Machine-learning estimates, not calculations

- tetragonal V3B2(100)/tetragonal LaOCl(001): surrogate r²SCAN+rVV10 (remark: this method failed a lab check: work of separation) work of separation 0.99 J/m²
- hexagonal La10Si8O3(10-10)/hexagonal WS2(0001): surrogate r²SCAN+rVV10 (remark: this method failed a lab check: work of separation) work of separation 0.86 J/m²
- R-3c AlF3(11-20) on F-43m AlAs(110): surrogate r²SCAN+rVV10 work of separation 0.79 J/m²
- orthorhombic IrSi(101)/cubic GaAs(110): surrogate r²SCAN+rVV10 (remark: this method failed a lab check: work of separation) work of separation 1.72 J/m²
- tetragonal InBi(001)/β-Co(100): surrogate r²SCAN+rVV10 work of separation 1.74 J/m²
- hexagonal TaS2(0001)/cubic SrHg(100): surrogate r²SCAN+rVV10 work of separation 2.41 J/m²
- α-Ti3AlC2(0001)/hexagonal SrPd5(0001): surrogate r²SCAN+rVV10 work of separation 5.27 J/m²
- Cr(110) deposited on WSi2(101): surrogate r²SCAN+rVV10 (remark: this method has passed no lab check, and failed one on pairs that react) work of separation 4.06 J/m²
- F-43m GaAs(111)B on I4/mcm AgAuF4(112): surrogate r²SCAN+rVV10 work of separation 1.02 J/m²
- cubic BaSe(100)/4H-CdBr2(0001): surrogate r²SCAN+rVV10 work of separation 0.26 J/m²
- cubic PtSn2(111)/tetragonal Mn2Au(001): surrogate r²SCAN+rVV10 work of separation 2.09 J/m²
- tetragonal SnO(001)/tetragonal Cs2HgO2(001): surrogate r²SCAN+rVV10 work of separation 0.2 J/m²